ML estimates for known or invented materials.

With ML-HSE, we obtain for the (010) surface of Bi2VMoO6 in P21/c (from the bulk band edges) an electron affinity (EA) of 3.15 eV.